arsenic(III) selenide in P21/c, monoclinic, P_Se
functional: ML-r²SCAN+rVV10 with HSE06 band edges
remark: further charges may be stable
transition level above valence band (0/-1): 0.9 eV